Estimated by a model fitted to DFT

cubic Ir(110)/orthorhombic La₂TiO₅(100) stack by ML-predicted r2SCAN+rVV10 (remark: this method failed a lab check: work of separation) => W_sep 2.16 J m-2
Pm-3m TmTl(111) on Pm-3m LuMg(110) by ML-predicted r2SCAN+rVV10 => W_sep 2 J m-2
monoclinic NbTe₂(201̄)/hexagonal Ru₇B₃(0001) stack by ML-predicted r2SCAN+rVV10 => W_sep 2.51 J m-2
cubic LaAlO₃(100)/cubic LiBr(100) stack by ML-predicted r2SCAN+rVV10 => W_sep 0.9 J m-2
cubic CuAu₃(110)/tetragonal CuInS₂(110) stack by ML-predicted r2SCAN+rVV10 (remark: this method failed a lab check: work of separation) => W_sep 1.58 J m-2
Ni(111) on NaCl(110) (rock salt structure) by ML-predicted r2SCAN+rVV10 (remark: this method failed a lab check: a work of adhesion's change between two substrates) => W_sep 0.68 J m-2
cubic Mo₃Ge(111)/cubic Rb₂SnCl₆(111) stack by ML-predicted r2SCAN+rVV10 (remark: this method failed a lab check: work of separation) => W_sep 1.68 J m-2
hexagonal Zn(0001)/tetragonal BaTiO₃(210) stack by ML-predicted r2SCAN+rVV10 (remark: this method failed a lab check: work of separation) => W_sep 0.96 J m-2